Surrogate-model predictions

Q: What does estimated HSE06 give for an extra Fe atom between lattice sites adjacent to Sr substituting for Hf in monoclinic HfO2 (remark: shallow levels aren't counted)?
A: The transition level for 0/-1 relative to the VBM is 2.87 eV.